In place of calculations or measurements, all entries below give a machine-learned model's estimate of what the named method would yield. Some random noise has been added.

Property: sequential binding energy (energy with which the preformed neutral cluster holds one further neutral interstitial); system: a vacancy whose nearest neighbours include three Bi in diamond-cubic Ge (Fd-3m) after capturing an extra vanadium atom between lattice sites; ML-estimated HSE06 hybrid DFT value: about 1.6 eV.
In this work, the dopant segregation energy for a single selenium atom replacing Si sitting between the NbB₂ (AlB2 type) film and the Si(110) surface (remark: an idealized interface) at the ML-estimated r2SCAN meta-GGA level is -2.30 eV.
The predicted association energy for neutral pair from neutral constituents (energy cost of separating the pair) for a Pd–Pt defect pair (Pd_Ti–Pt_i) in anatase (TiO2), using ML-estimated HSE06 hybrid DFT, is 3.6 eV.
Evaluating the relaxed separation work for the Ag(111)/Ta₂O₅(100) interface after the addition of 0.87 ML of aluminum (remark: not checked against measurements) with ML-estimated r2SCAN meta-GGA gives 0.79 J m⁻².
Here the pair binding energy for neutral defects (isolated defects minus complex) for a defect pair of calcium substituting for germanium and aluminum substituting for silicon in zincblende Si0.5Ge0.5 (F-43m, #216, alloy with ordered site occupancy) is given by ML-estimated HSE06 hybrid DFT as about 0.8 eV.
Property: relaxed separation work; system: In(101) bonded to polar orthorhombic hafnia-structured HfO₂(100) with 4.0e14 manganese atoms per square centimetre in between (remark: not checked against measurements); ML-estimated r2SCAN meta-GGA value: 0.5 J m⁻².
Based on ML-estimated HSE06 hybrid DFT, the binding energy (positive if they attract) (between neutral defects) for Ti on Ga's site next to interstitial Al in InGaZnO4 (P2/m, an ordered alloy) is estimated at -0.92 eV.
ML-estimated HSE06 hybrid DFT pair binding energy (positive means attraction) for neutral defects for the Au_{Ge}–S_{Si} complex in zincblende Si₀.₅Ge₀.₅ (F4̄3m, compositionally ordered alloy): about 1.76 eV.
In this work, the binding energy (positive if they attract) (between neutral defects) for a pair made of a ruthenium-for-silicon substitution and a chromium-for-germanium substitution (RuSi–CrGe) in zincblende Si₀.₅Ge₀.₅ (ordered alloy phase) at the ML-estimated HSE06 hybrid DFT level is 1.6 eV.
For interstitial carbon at the junction of FeB₄ (relaxed from COD 1512396) and Si(110) (remark: an idealized interface), the dopant segregation energy (best interface site relative to the semiconductor interior, negative if the interface is preferred) at the ML-estimated r2SCAN meta-GGA level of theory is about -1.5 eV.
Entry for the Ag(111)-on-C49-structured TiSi₂(111) interface carrying 5.8e14 hydrogen atoms per square centimetre (remark: not checked against measurements): ML-estimated r2SCAN meta-GGA relaxed work of separation = 1.0 J m⁻².
In the case of the complex formed by Sc on the Ge site and Co on the Ge site in zinc blende SiGe (ordered mixed crystal), the pair binding energy (neutral defects, positive if bound) from ML-estimated HSE06 hybrid DFT is about 0.7 eV.
We report the ML-estimated HSE06 hybrid DFT binding energy of the complex (neutral pair from neutral constituents, positive means attraction) for a nearest-neighbor Va_Ga–Y_In pair in indium gallium zinc oxide (P2/m, ordered alloy structure) as 0.3 eV.
Here the work of separation for La₂SiO₅(1̄01) coated with In(101), with 9.0 atoms/nm² of oxygen at the boundary (remark: this method failed a lab check: a work of adhesion's change between two substrates) is given by ML-estimated r2SCAN+rVV10 as about 1.4 J m⁻².
